a-Ge₀.₀₇As₀.₀₆Te₀.₈₇; ML-r²SCAN+rVV10 (remark: a learned potential made the glass); formation energy E_f: 0.12 eV atom⁻¹